Approximate values from a learned model for materials that may not exist

Q: What does ML-r2SCAN+D3 give for amorphous Sb12Ga9Ge11Se68 (remark: a learned potential made the glass)?
A: The formation energy per atom (ΔE<sub>f</sub>) is -0.2 eV/atom.

Q: What does ML-r2SCAN meta-GGA give for amorphous Mg59Al22La19 oxynitride with 10% N (remark: a learned potential made the glass)?
A: The formation energy per atom (ΔE<sub>f</sub>) is -2.8 eV/atom.

Q: What does ML-r2SCAN meta-GGA give for 41.9TiO<sub>2</sub>–41.9SiO<sub>2</sub>–16.3La<sub>2</sub>O<sub>3</sub> glass (mol%) (remark: a learned potential made the glass)?
A: The formation energy per atom (ΔE<sub>f</sub>) is -3.2 eV/atom.

Q: What does ML-r2SCAN meta-GGA give for 30.7Al<sub>2</sub>O<sub>3</sub>–35.3MgO–34SiO<sub>2</sub> glass (mol%) (remark: a learned potential made the glass)?
A: The formation energy per atom (ΔE<sub>f</sub>) is -3.0 eV/atom.

Q: What does ML-r2SCAN meta-GGA give for Si<sub>0.63</sub>Al<sub>0.31</sub>Ta<sub>0.06</sub>O<sub>1.582</sub>N<sub>0.195</sub> glass (remark: a learned potential made the glass)?
A: The formation energy per atom (ΔE<sub>f</sub>) is -2.7 eV/atom.

Task: estimate the ML-r2SCAN meta-GGA result for Si<sub>0.75</sub>Al<sub>0.19</sub>Sr<sub>0.06</sub>O<sub>1.411</sub>N<sub>0.289</sub> glass (remark: a learned potential made the glass).
Answer: formation energy per atom (ΔE<sub>f</sub>) -2.6 eV/atom

Q: What does ML-r2SCAN meta-GGA give for amorphous Si40La38Al17Ta5 oxide (remark: a learned potential made the glass)?
A: The formation energy per atom (ΔE<sub>f</sub>) is -3.3 eV/atom.

Q: What does ML-r2SCAN+D3 give for Sb<sub>19</sub>S<sub>57</sub>Te<sub>24</sub> glass (remark: a learned potential made the glass)?
A: The formation energy per atom (ΔE<sub>f</sub>) is 0.0 eV/atom.

Q: What does ML-r2SCAN meta-GGA give for amorphous As79Mg21 oxide (remark: a learned potential made the glass)?
A: The formation energy per atom (ΔE<sub>f</sub>) is -2.0 eV/atom.

Task: estimate the ML-r2SCAN+D3 result for Sb<sub>22</sub>Si<sub>4</sub>Te<sub>61</sub>Se<sub>13</sub> glass (remark: a learned potential made the glass).
Answer: formation energy per atom (ΔE<sub>f</sub>) 0.0 eV/atom

Task: estimate the ML-r2SCAN meta-GGA result for amorphous Sb50La39Al11 oxide (remark: a learned potential made the glass).
Answer: formation energy per atom (ΔE<sub>f</sub>) -2.6 eV/atom

Task: estimate the ML-r2SCAN meta-GGA result for Si<sub>0.79</sub>Al<sub>0.15</sub>Ti<sub>0.06</sub>O<sub>1.172</sub>N<sub>0.502</sub> glass (remark: a learned potential made the glass).
Answer: formation energy per atom (ΔE<sub>f</sub>) -2.3 eV/atom

Q: What does ML-r2SCAN meta-GGA give for 97SiO<sub>2</sub>–3CaO glass (mol%) (remark: a learned potential made the glass)?
A: The formation energy per atom (ΔE<sub>f</sub>) is -2.9 eV/atom.

Task: estimate the ML-r2SCAN+D3 result for As<sub>9</sub>Ge<sub>8</sub>Te<sub>83</sub> glass (remark: a learned potential made the glass).
Answer: formation energy per atom (ΔE<sub>f</sub>) 0.1 eV/atom

Task: estimate the ML-r2SCAN meta-GGA result for 43La<sub>2</sub>O<sub>3</sub>–39Ga<sub>2</sub>O<sub>3</sub>–18Al<sub>2</sub>O<sub>3</sub> glass (mol%) (remark: a learned potential made the glass).
Answer: formation energy per atom (ΔE<sub>f</sub>) -3.0 eV/atom

Q: What does ML-r2SCAN+D3 give for Ge<sub>32</sub>Si<sub>8</sub>Se<sub>60</sub> glass (remark: a learned potential made the glass)?
A: The formation energy per atom (ΔE<sub>f</sub>) is -0.2 eV/atom.